compound & functional & remark & electron barrier [eV] \\
\hline
a-Sn0.6Zr0.4O1.4 gate dielectric on GaN & ML-r2SCAN with hybrid band edges & a learned potential made the glass; this method failed a lab check & -0.10 \\
a-Sm2O3 gate dielectric on SiGe & ML-r2SCAN with hybrid band edges & a learned potential made the glass; this method failed a lab check; 4f levels left out & 1.77 \\
a-Hf0.6Ho0.4O1.8 gate dielectric on Si & ML-r2SCAN with hybrid band edges & a learned potential made the glass; this method failed a lab check; 4f levels left out & 1.62 \\
a-TiSrO3 gate dielectric on SiGe & ML-r2SCAN with hybrid band edges & a learned potential made the glass; this method failed a lab check & 1.64 \\
a-Al0.8Nd0.2O1.09N0.27 gate dielectric on GaN & ML-r2SCAN with hybrid band edges & a learned potential made the glass; this method failed a lab check; 4f levels left out & 1.93 \\
a-Sr0.9Sc0.1O1.95 gate dielectric on MoS2 monolayer & ML-r2SCAN with hybrid band edges & a learned potential made the glass; this method failed a lab check & 3.44 \\
a-Tm0.9La0.1O1.5 gate dielectric on GaN & ML-r2SCAN with hybrid band edges & a learned potential made the glass; this method failed a lab check; 4f levels left out & 1.44 \\
a-Tm2O3 gate dielectric on GaSb & ML-r2SCAN with hybrid band edges & a learned potential made the glass; this method failed a lab check; 4f levels left out & 2.13 \\